According to ML-r²SCAN+rVV10, a-AlHfOxNy (Al:Hf = 63:37, O:N = 36:64) (remark: a learned potential made the glass) has a modulus of elasticity of 181 GPa.